Estimates, from a fitted model

For each compound: ML-estimated electron effective mass [m₀]; ML-estimated θ_D [kelvin]; ML-estimated enthalpy of formation [eV per atom]; ML-estimated average volume per atom [Å³]; ML-estimated bulk modulus [GPa]
CsBICl3 1.4 113 -1.4 33.7 8.4
Hf2N2O 0.72 403 -2.5 12.50 213
Ag0.24Cu7.76GeS6 0.26 284 -0.29 16.37 81
Ag3Al6BrO10 0.48 435 -2.6 13.40 117
Sr3La3B5O15 16 444 -3.3 12.56 111
CuGa5Te8 0.31 213 -0.43 29.5 37.3
RbMgAs 0.18 254 -0.79 28.8 28.1
Cd3N2 (cadmium nitride) 0.048 279 0.25 15.48 112
Cd1.42Ca0.03In1.1Sn0.45O4 (Fd-3m, cubic) 0.21 365 -1.7 13.04 158
AlZn3InO6 0.29 469 -2.2 11.57 164
Cd1.45In1.1Hf0.4455Zr0.0045O4 0.23 364 -2.0 12.94 161
Sm2Al8C2Br12O5 1.5 203 -1.9 25.4 21.1
InAlZn2O5 0.28 481 -2.3 11.44 169
La2FeSe4 5.2 236 -1.7 25.1 64
SrAlPO 0.44 426 -2.2 18.87 81
As0.9P0.1 0.23 250 0.00 22.2 37.8
LaTeBr 0.65 201 -2.0 31.6 44.3
In5AgO8 0.23 367 -1.7 13.26 160
Pb0.49Sn0.51Se 0.078 184 -0.46 27.7 48.2
Sr0.97Sc0.03SnO3 0.37 507 -2.6 13.07 166
Dy2WO6 4.2 404 -3.3 12.65 158
Ta10Te4O33 1.6 354 -2.5 13.38 97
SnI 0.23 131 -0.37 37.0 19.8
GeSiZnO5 0.42 531 -2.4 11.15 126